## C9H14BrNO [Cc, No. 9]
ML-r2SCAN+rVV10 results
hole effective mass: 10 mₑ

## Na2MgRuH6 (sodium magnesium ruthenium hydride) [Fm-3m, No. 225]
ML-r2SCAN results
hole effective mass: 10 mₑ